Surrogate-model predictions

- β-Mo₂N(001)/orthorhombic Sr₂Ge(001) junction: ML-estimated r2SCAN+rVV10 (remark: this method failed a lab check: work of separation) work of interfacial separation 1.57 J/m2
- spinel ZnCr₂O₄(100)/cubic MgRh₂O₄(100) junction: ML-estimated r2SCAN+rVV10 work of interfacial separation 5.19 J/m2
- L12 ThRh₃(111)/cubic TmAu(111) junction: ML-estimated r2SCAN+rVV10 work of interfacial separation 3.07 J/m2
- I4/m Ga2Te5(101) on Fm-3m RbF(100): ML-estimated r2SCAN+rVV10 work of interfacial separation 0.21 J/m2
- monoclinic HgCdO₂(11-1)/tetragonal MnO₂(101) junction: ML-estimated r2SCAN+rVV10 work of interfacial separation 1.27 J/m2
- hexagonal Nb₂AlC(0001)/hexagonal Pd₂Si(0001) junction: ML-estimated r2SCAN+rVV10 work of interfacial separation 4.38 J/m2
- CsCl-type PrHg(110)/orthorhombic Ir₃Si₄(100) junction: ML-estimated r2SCAN+rVV10 work of interfacial separation 2.57 J/m2
- Fm-3m Ag(111) on I-42d CuInS2(110): ML-estimated r2SCAN+rVV10 (remark: this method failed a lab check: work of separation) work of interfacial separation 1.07 J/m2
- body-centered tetragonal In(110)/orthorhombic InGaN₂(010) [wurtzite (10-10)] junction: ML-estimated r2SCAN+rVV10 (remark: this method failed a lab check: work of separation) work of interfacial separation 1.6 J/m2
- I-42m Cu2CdSnTe4(101) on R-3m SnSb2Te4(0001): ML-estimated r2SCAN+rVV10 work of interfacial separation 0.27 J/m2
- Fm-3m Co2MnGa(111) on P-3m1 Nd2O2S(0001): ML-estimated r2SCAN+rVV10 (remark: this method failed a lab check: work of separation) work of interfacial separation 2.26 J/m2
- Pm-3m TbHg(110) on Fdd2 Y3Ge5(001): ML-estimated r2SCAN+rVV10 work of interfacial separation 1.91 J/m2
- orthorhombic Ni₃B(011)/fcc Cu(100) junction: ML-estimated r2SCAN+rVV10 work of interfacial separation 3.69 J/m2
- Pm-3m ZrRu(100) on P4/nmm LaOF(001): ML-estimated r2SCAN+rVV10 (remark: this method failed a lab check: work of separation) work of interfacial separation 1.49 J/m2
- tetragonal NbP(103)/hexagonal CuS(0001) junction: ML-estimated r2SCAN+rVV10 work of interfacial separation 1.5 J/m2
- monoclinic Nb₂O₅(100)/tetragonal Bi₂O₂Te(112) junction: ML-estimated r2SCAN+rVV10 work of interfacial separation 0.51 J/m2
- fcc Au(111)/tetragonal Ag₄SiO₄(111) junction: ML-estimated r2SCAN+rVV10 (remark: this method failed a lab check: work of separation) work of interfacial separation 1.28 J/m2
- hexagonal MoN(10-10)/cubic SrF₂(110) junction: ML-estimated r2SCAN+rVV10 (remark: this method failed a lab check: work of separation) work of interfacial separation 0.85 J/m2
- Pd(111) on ZnAl2O4(001) (spinel structure): ML-estimated r2SCAN+rVV10 (remark: this method failed a lab check: a work of adhesion's change between two substrates) work of separation (WoS) 1.14 J/m2
- cubic V₃Sb(111)/orthorhombic Mo₂C(101) junction: ML-estimated r2SCAN+rVV10 work of interfacial separation 5.27 J/m2
- tetragonal MnIr(110)/C15 YNi₂(110) junction: ML-estimated r2SCAN+rVV10 work of interfacial separation 3.99 J/m2
- P21/c LaTaO4(100) on Fd-3m La2Zr2O7(110): ML-estimated r2SCAN+rVV10 work of interfacial separation 1.32 J/m2
- WC-type MoP(10-10)/rhombohedral MgPSe₃(0001) junction: ML-estimated r2SCAN+rVV10 (remark: this method failed a lab check: work of separation) work of interfacial separation 0.35 J/m2
- P42/mnm TiO2(100) on Cmce LaOS(201): ML-estimated r2SCAN+rVV10 work of interfacial separation 0.98 J/m2
- tetragonal Co₂B(101)/tetragonal ZnSnAs₂(110) junction: ML-estimated r2SCAN+rVV10 (remark: this method failed a lab check: work of separation) work of interfacial separation 2.21 J/m2
- orthorhombic PdSi(101)/orthorhombic Ca₂Sn(001) junction: ML-estimated r2SCAN+rVV10 (remark: this method failed a lab check: work of separation) work of interfacial separation 1.75 J/m2
- orthorhombic PtSi(100)/hexagonal MgB₂(10-10) junction: ML-estimated r2SCAN+rVV10 work of interfacial separation 3.4 J/m2
- tetragonal TaP(103)/hexagonal Cd(10-11) junction: ML-estimated r2SCAN+rVV10 work of interfacial separation 1.4 J/m2
- cubic YIr₂(111)/cubic MgAg(110) junction: ML-estimated r2SCAN+rVV10 work of interfacial separation 2.9 J/m2
- tetragonal Tb₂O₂Te(101)/rhombohedral Sr₂NBr(0001) junction: ML-estimated r2SCAN+rVV10 work of interfacial separation 0.38 J/m2
- bcc K(110)/tetragonal Ba₃SiO₅(112) junction: ML-estimated r2SCAN+rVV10 (remark: this method failed a lab check: work of separation) work of interfacial separation 0.5 J/m2
- hexagonal Ta₄AlC₃(0001)/cubic Li₂S(111) junction: ML-estimated r2SCAN+rVV10 (remark: this method failed a lab check: work of separation) work of interfacial separation 0.76 J/m2